Q: What does ML-DFT-r2SCAN give for Li2BaS2 (Pnma)?
A: The elastic modulus is 68 GPa.

Task: estimate the ML-r2SCAN + spin-orbit coupling result for KInV₂O₇ (P1̄, #2).
Answer: conduction-band spin splitting 0.0 meV

Q: What does ML-r2SCAN shifted to the HSE06 gap give for calcium thiogallate (Fddd, #70)?
A: The Abbe number is 20.7.

Q: What does ML-r2SCAN + spin-orbit coupling give for Ga₇P₇H₃Cl₃ (Cm, #8)?
A: The r2SCAN band gap with spin-orbit coupling is 2.03 eV.